Surrogate-model predictions

formula	symmetry	system	theory	remark	result
monoclinic HfO2	-	substitutional K on the Hf site as a nearest neighbour of a single Hf vacancy	ML-estimated HSE06	shallow levels aren't counted	location of ε(0/-1) above the valence band edge 1.11 eV
diamond cubic Si	Fd-3m	interstitial Li beside Te replacing a Si atom	ML-HSE06	shallow levels aren't counted	thermodynamic +2/+1 level above the valence band 0.34 eV
4H-SiC	P63mc	copper in place of one silicon atom next to hafnium in place of one carbon atom	ML-estimated HSE06	shallow levels aren't counted	ε(+2/+1) above the valence band maximum 0.33 eV
α-Al2O3	-	nearest-neighbor pair of an extra, interstitial Fe atom and Zr at an Al site	ML-predicted HSE06	shallow levels aren't counted	energy of the +1/0 transition above the valence band top 5.96 eV
c-BN	-	Cl at a site normally held by N adjacent to the Lu_B substitutional defect	estimated HSE06	shallow levels aren't counted	+1/0 level relative to the VBM 4.78 eV